Neural-network predictions for known or invented materials:

According to ML-r2SCAN, Ta4Cr2Si3C3 (C2/c) has an energy of formation of -0.43 eV/atom.
At the ML-r2SCAN+rVV10 level, ScAsS3 (P6_3mc) shows an energy of formation of -1.09 eV/atom.
According to ML-r2SCAN, intermetallic ScAgAl2 (Cmcm) has an energy of formation of -0.37 eV/atom.
At the ML-r2SCAN level, intermetallic PdCu6Au (P4/mmm) shows an energy of formation of -0.07 eV/atom.
According to ML-r2SCAN+rVV10, Sr2SbSe4 (Cmc21) has an energy of formation of -1.42 eV/atom.
According to ML-LDA, Ac3LaGe2S2 (C2/m) has an energy of formation of -1.59 eV/atom.
At the ML-r2SCAN level, Rb3Ac(BO3)2 (P-3m1) shows an energy of formation of -2.60 eV/atom.
At the ML-rev-vdW-DF2 level, the tantalum gallium oxide TaGaO4 (I4_1/amd) shows an energy of formation of -2.54 eV/atom.
At the ML-r2SCAN level, intermetallic Al5InCo4Ir2 (Amm2) shows an energy of formation of -0.46 eV/atom.
According to ML-r2SCAN, Sc3SiTe2 (I4/mmm) has an energy of formation of -1.16 eV/atom.
At the ML-r2SCAN level, SrSiAgSnGe (Imm2) shows an energy of formation of -0.28 eV/atom.
According to ML-r2SCAN+U, the cadmium technetium oxide CdTcO3 (C2/m) has an energy of formation of -1.50 eV/atom.